Rough figures, taken from calculations and perturbed at random

Crystal, Case, Method, E_bind for neutral defects (> 0 is attractive) [eV]
baddeleyite-type hafnium(IV) oxide, nitrogen–titanium complex (N(O)–Ti(Hf)), approximate HSE06, 0.2